# Learned estimates of DFT results for materials that may not exist (not simulated directly)

ML-r²SCAN+rVV10 with HSE06 band edges predicts that a Ge-on-Si antisite defect in Ge₂SiSe₆ in Ibam (in the growth regime where the defect forms most readily) (remark: further charges may be stable) has a defect formation energy at mid-gap of -0.06 eV.

ML-r²SCAN+rVV10 gives CrSiSn₅Se₁₀ in Fddd an estimated band-gap energy of 0.00 eV.

ML-DFT (r2SCAN) gives Y₂Ta₃CrInO₁₂ in P4₂nm an average electron effective mass of 2.44 m0.

ML-r²SCAN+rVV10 gives amorphous Ta54Nb39Si7 oxide (remark: a learned potential made the glass) a Young's modulus E of 77 GPa.

ML-r²SCAN+rVV10 gives amorphous 47SiO₂-27TiO₂-26BaO (mol%) (remark: a learned potential made the glass) a volumetric mass density of 3.64 g/cm^3.

an ML model of a dielectric-dependent hybrid with spin–orbit coupling gives Sr0.5Pb0.5Zr0.75Ti0.25O3/K0.5Na0.5NbO3 on Ba0.5Sr0.5ZrO3(001) (remark: this method failed a lab check) a barrier height for holes going from the first layer to the second layer of 0.41 eV.

ML-r²SCAN with hybrid band edges predicts that GaN with an a-Tb₀.₇Ba₀.₃O₀.₉₈N₀.₂₅ overlayer (remark: a learned potential made the glass; this method failed a lab check; 4f levels left out) has a CBO (insulator relative to the semiconductor) of 0.77 eV.

ML-DFT (r2SCAN) predicts that CsRbCaSn in P1 has a hole eff. mass of 3.3 m0.

ML-hybrid DFT (HSE06) predicts that a native F interstitial in CaYF₅ in C2/c (remark: further charges may be stable) has a (0/-1) acceptor level above the valence band of 2.01 eV.

ML-DFT (r2SCAN) predicts that paired Li-on-Pt and Pt-on-Li antisites in Li₂Pt₃ in P6₃/mmc (charge: 0) has a formation energy of a close antisite pair of 1.18 eV.

ML-HSE06 with spin–orbit coupling predicts that an In₀.₈₇₅Al₀.₁₂₅As₀.₁₈₇₅P₀.₈₁₂₅/Ge heterostructure, strained to GaSb (110) (remark: this method failed a lab check) has a barrier height for holes going from the first layer to the second layer of -0.91 eV.

ML-HSE06 with spin–orbit coupling gives an In₀.₄₃₇₅Al₀.₁₂₅Ga₀.₄₃₇₅As/GaP₀.₅₆₂₅As₀.₄₃₇₅ heterostructure, strained to GaAs (001) (remark: this method failed a lab check) a barrier height for electrons going from the first layer to the second layer of 0.46 eV.

ML-HSE06 with spin–orbit coupling gives a Ga₀.₇₅In₀.₂₅Sb/GaAs₀.₅P₀.₂₅Sb₀.₂₅ heterostructure, strained to GaAs (001) (remark: this method failed a lab check) a barrier height for holes going from the first layer to the second layer of 0.97 eV.

ML-DFT (r2SCAN) predicts that the Y₄AsO₂ (023) surface in Cmcm has an E_surf of 1.01 J/m^2.

ML-r²SCAN+rVV10 with HSE06 band edges gives SrZrO₃(110) [Pm3̄m] with a CdSe(110) [F4̄3m] overlayer a barrier height for holes going from the film to the substrate of 1.63 eV.

ML-r²SCAN+rVV10 with HSE06 band edges gives Fm-3m SnTe(110) on R-3c AlF3(10-14) a barrier height for holes going from the film to the substrate of 7.04 eV.

ML-r²SCAN+rVV10 gives BaAgBiTe₃ in P2₁/m a bulk modulus K of 34.7 GPa.

ML-r²SCAN+rVV10 with HSE06 band edges gives 1L GeS supported on NiAl(110) (remark: this method failed a lab check) an E_c − E_F at the interface of 1.15 eV.

ML-r²SCAN+rVV10 predicts that Au(001) on Li3PO4(010) (lithiophosphate structure) (remark: this method failed a lab check) has a work of interfacial separation per unit area of 0.56 J/m^2.

ML-r²SCAN+D4 gives ThVI6 in P-31m a bulk modulus K of 10.2 GPa.

ML-r²SCAN+rVV10 predicts that the BaAg₂BiP (101) surface in P4/nmm has a work function Φ of 2.89 eV.

ML-DFT (r2SCAN) predicts that ZnSc₂SnO₆ in R3 (remark: without LO-TO splitting) has a highest-frequency Γ mode without LO–TO splitting of 656 cm⁻¹.

ML-r²SCAN+rVV10 gives Cs5U2TaCl4O9 in P-1 an average electron effective mass of 45 m0.

ML-r²SCAN+U and HSE06 gives Ca2V2O5(SeO3)2 in R-3m an ε_∞ of 3.64.

ML-r²SCAN+rVV10 gives K₃GaTe₂Ir₂S₄ in P1̄ (at a temperature of 300 K) an isotopically pure lattice thermal conductivity of 2.38 W/m-K.

ML-hybrid DFT (HSE06) gives Ag₃MnF₇ in P1̄ an ε_∞ of 3.70.

ML-r²SCAN+U gives CrF₃ in R3̄c (at a temperature of 300 K) an isotopically pure lattice thermal conductivity of 19.5 W/m-K.

ML-r²SCAN+rVV10 gives Cd₇ZnSe₈ in F4̄3m (remark: without LO-TO splitting) a highest-frequency Γ mode without LO–TO splitting of 203 cm⁻¹.

ML-HSE06 with spin–orbit coupling predicts that a Ga₀.₅₆₂₅In₀.₄₃₇₅As/Ga₀.₆₂₅In₀.₃₇₅As heterostructure, strained to InP (001) (remark: this method failed a lab check) has a barrier height for electrons going from the first layer to the second layer of 0.00 eV.

ML-hybrid DFT (HSE06) gives Ge₃TeSe₂ in C2/m an estimated band-gap energy of 0.20 eV.

ML-r²SCAN+rVV10 with HSE06 band edges gives Mg₂NF(001) [I4₁/amd] with a ZrO₂(110) [Fm3̄m] overlayer a barrier height for holes going from the film to the substrate of -1.61 eV.

ML-DFT (r2SCAN) gives the (10-12) surface of Zr2TiO3 in P-3m1 a ΔE_F* (r2SCAN) of -2.75 eV.